{"formula": "1L-MoTe₂/Ni(111)", "xc": "ML-r2SCAN+rVV10 with HSE06 band edges", "remark": "this method failed a lab check", "electron barrier [eV]": 0.71}
{"formula": "monoclinic H1 K2 Sb1 Sn1", "sg": "P2₁/m", "xc": "ML-r2SCAN+rVV10", "hole mass [m_e]": 0.49}
{"formula": "orthorhombic LiCd₂AuS₄ (lithium cadmium gold sulfide)", "sg": "Cmmm", "xc": "ML-r2SCAN meta-GGA", "formation energy [eV/atom]": -0.62}
{"formula": "tetragonal PdZrSb (palladium zirconium antimonide)", "sg": "P4/nmm", "case": "(110) face", "xc": "ML-r2SCAN meta-GGA", "work function [eV]": 4.12}
{"formula": "Fd-3m C(111) on Cc Cu2GeSe3(010)", "xc": "ML-r2SCAN+rVV10", "remark": "this method failed a lab check", "work of separation [J/m²]": 2.69}
{"formula": "Y2WN2", "sg": "P4/nmm", "case": "(104) surface", "xc": "ML-RPBE", "adsorption energy of OH by RPBE [eV]": -2.14}
{"formula": "tetragonal intermetallic NbMo₄Ir₅", "sg": "P4/mmm", "xc": "ML-r2SCAN meta-GGA", "bulk modulus [GPa]": 321}
{"formula": "cubic ZnGa₂O₄(100) covered by rhombohedral CuGaO₂(01-12)", "xc": "ML-r2SCAN+rVV10 with HSE06 band edges", "valence offset (film less substrate) [eV]": 2.77}
{"formula": "Pm-3m NdCd(110) on P212121 BaSiO3(001)", "xc": "ML-r2SCAN+rVV10 with HSE06 band edges", "remark": "this method failed a lab check; 4f levels left out", "electron barrier [eV]": 1.11}
{"formula": "CaCd2NpO6", "sg": "R3", "case": "(11-23) surface", "xc": "ML-RPBE", "adsorption energy of C by RPBE [eV]": 4.09}
{"formula": "monoclinic Be1 Ge2 O6 Zn1", "sg": "C2/c", "xc": "ML-r2SCAN meta-GGA", "electronic permittivity": 3.40}
{"formula": "CuNiH4O4", "sg": "P-42m", "xc": "ML-HSE06 hybrid DFT", "electronic permittivity": 3.11}
{"formula": "MnTeO3", "sg": "Pnma", "case": "(001) surface", "xc": "ML-r2SCAN+U", "surface energy [J/m2]": 0.35}
{"formula": "Sn(100) in contact with Zr-terminated SrZrO₃(010)", "xc": "ML-r2SCAN+rVV10", "remark": "this method failed a lab check", "work of separation [J/m²]": 0.67}
{"formula": "trigonal C1 Cr2 Mg1 O2", "sg": "P-3m1", "xc": "ML-r2SCAN meta-GGA", "shear modulus [GPa]": 130}
{"formula": "AuTi/a-ZrO₂ stack", "xc": "ML-r2SCAN meta-GGA", "remark": "a learned potential made the glass; this method failed a lab check", "effective work function [eV]": 3.89}
{"formula": "tetragonal RbAgO(100)/cubic Li₂S(111) stack", "xc": "ML-r2SCAN+rVV10", "remark": "this method failed a lab check", "work of separation [J/m²]": 0.51}
{"formula": "a-P₀.₇Sc₀.₃O₂.₂/Si₃Ge stack", "xc": "ML-r2SCAN with hybrid band edges", "remark": "a learned potential made the glass; this method failed a lab check", "electron barrier [eV]": 3.51}
{"formula": "tetragonal CoTiTaO₆ (cobalt titanium tantalum oxide)", "sg": "P4₂nm", "xc": "ML-r2SCAN+U", "hole mass [m_e]": 3.3}
{"formula": "PtInF5", "sg": "C2/c", "xc": "ML-r2SCAN+U", "shear modulus [GPa]": 20.1}
{"formula": "CaFe2Si2", "sg": "I4/mmm", "xc": "ML-r2SCAN meta-GGA", "remark": "without LO-TO splitting", "highest zone-center phonon [cm-1]": 371}
{"formula": "trigonal Ba₂GaO₃ (barium gallium oxide)", "sg": "P-31m", "case": "(2-1-12) face", "xc": "ML-r2SCAN meta-GGA", "ionization potential [eV]": 2.86}
{"formula": "orthorhombic BaZnOS(010) contacted by hexagonal NbN(10-10)", "xc": "ML-r2SCAN+rVV10 with HSE06 band edges", "remark": "this method failed a lab check", "electron barrier [eV]": 1.95}
{"formula": "MgIn on 3C-SiC(001)", "xc": "ML-r2SCAN with HSE06 band edges", "remark": "this method failed a lab check", "electron barrier [eV]": 0.39}
{"formula": "triclinic F19 O5 Pd1 V6", "sg": "P1", "xc": "ML-r2SCAN+U+rVV10", "electron effective mass [m_e]": 11.6}
{"formula": "amorphous 56HfO₂·44TeO₂", "xc": "ML-r2SCAN with HSE06's shift", "remark": "a learned potential made the glass; this method failed a lab check", "estimated Tauc gap [eV]": 3.94}
{"formula": "tetragonal intermetallic LaY₂Ru₂", "sg": "P4/mbm", "case": "(310) face", "xc": "ML-RPBE", "adsorption energy of H by RPBE [eV]": -0.79}
{"formula": "RbGa3F8", "sg": "P2/m", "xc": "ML-r2SCAN+rVV10", "formation energy [eV/atom]": -2.78}
{"formula": "orthorhombic europium monosilicide", "sg": "Pnma", "xc": "ML-r2SCAN meta-GGA", "estimated band gap [eV]": 0.00}
{"formula": "crystalline TaWN2 on amorphous HfO2 with 7 O/nm² between them", "xc": "ML-r2SCAN meta-GGA", "remark": "a learned potential made the glass", "unrelaxed work of separation [J/m²]": 4.32}
{"formula": "tetragonal potassium vanadyl phosphate", "sg": "P4/n", "xc": "ML-r2SCAN+U", "hole mass [m_e]": 21.2}
{"formula": "hexagonal YSF(0001) contacted by orthorhombic PtSi(100), coincidence cell 3", "xc": "ML-r2SCAN+rVV10 with HSE06 band edges", "remark": "this method failed a lab check", "electron barrier [eV]": 1.18}